Surrogate-model predictions

1. cubic ZnAl2O4 (110)/fluorite CaF2 (110): ML-estimated r2SCAN+rVV10 ideal work of separation 1.2 J/m2
2. C2/m TaAs2(20-1) on Fm-3m RbBr(100): ML-estimated r2SCAN+rVV10 (remark: this method failed a lab check: work of separation) ideal work of separation 0.3 J/m2
3. Fd-3m LaRh2(111) on P4/mmm MnPt(001): ML-estimated r2SCAN+rVV10 ideal work of separation 2.9 J/m2
4. fcc Ac (110)/orthorhombic ThS2 (011): ML-estimated r2SCAN+rVV10 (remark: this method failed a lab check: work of separation) ideal work of separation 1.7 J/m2
5. hexagonal HfB2 (11-20)/rhombohedral RbLuSe2 (11-20): ML-estimated r2SCAN+rVV10 (remark: this method failed a lab check: work of separation) ideal work of separation 1.2 J/m2
6. tetragonal Cr5B3 (001)/cubic LaCd (100): ML-estimated r2SCAN+rVV10 ideal work of separation 3.6 J/m2
7. cubic FeNi3 (100)/monoclinic Nb2Se (001): ML-estimated r2SCAN+rVV10 ideal work of separation 2.6 J/m2
8. bcc W (110)/rhombohedral AlF3 (10-11): ML-estimated r2SCAN+rVV10 (remark: this method failed a lab check: work of separation) ideal work of separation 0.9 J/m2
9. hexagonal Be (0001)/cubic TaIr3 (111): ML-estimated r2SCAN+rVV10 ideal work of separation 4.6 J/m2
10. orthorhombic CoB (110)/hexagonal Zr (0001): ML-estimated r2SCAN+rVV10 ideal work of separation 4.8 J/m2
11. hexagonal Be (0001)/tetragonal SrS2 (001): ML-estimated r2SCAN+rVV10 (remark: this method failed a lab check: work of separation) ideal work of separation 2 J/m2
12. tetragonal Zr5Te4 (100)/cubic La2Hf2O7 (110): ML-estimated r2SCAN+rVV10 (remark: this method failed a lab check: work of separation) ideal work of separation 1.1 J/m2